* Fe<sub>6</sub>CuGe<sub>5</sub>Mo (space group P4mm, tetragonal): ML-r2SCAN meta-GGA imaginary part of the interband dielectric function at 1.5 eV 30.8
* cubic Ar (100) grown on monoclinic ZnWO<sub>4</sub> (110): ML-r²SCAN+rVV10 interfacial dipole shift -0.28 eV